Predictions of a model fitted to DFT for possibly hypothetical materials

[ML-r²SCAN] YMn4Ge6 (I-42m): R_min at the reflectivity dip = 48.6 %
[ML-r²SCAN] Mg₆Zr₂Sn₁₂Te₃Pd₉ (I4̄m2, No. 119): R_min at the reflectivity dip = 46.3 %
[ML-r²SCAN] Ga₆ZrSc₂ (P6/mmm, No. 191): R_min at the reflectivity dip = 49.2 %
[ML-r2SCAN+rVV10] filled skutterudite Co₄YbP₁₂: R_min at the reflectivity dip = 36.9 %
[ML-r2SCAN+rVV10] YKN (P4/nmm, No. 129): R_min at the reflectivity dip = 8.2 %
[ML-r²SCAN] CuRhBaGe₂ (I4̄m2, No. 119): R_min at the reflectivity dip = 33.0 %
[ML-r²SCAN] Ga₄Zn₃Sm₂Ba (P4/mmm, No. 123): R_min at the reflectivity dip = 52.9 %
[ML-r²SCAN] CoZr₂Si₄Ge₂ (P2/m, No. 10): R_min at the reflectivity dip = 49.4 %
[ML-r²SCAN] In₂IrLi (Fm3̄m, No. 225): R_min at the reflectivity dip = 34.7 %
[ML-r²SCAN] Zn₂Co₄TiHf (P4/mmm, No. 123): R_min at the reflectivity dip = 47.6 %
[ML-r²SCAN] In₄CuPdCa₂ (Amm2, No. 38): R_min at the reflectivity dip = 53.9 %
[ML-r²SCAN] Nb₂TiN₄ (Cmcm, No. 63): R_min at the reflectivity dip = 30.1 %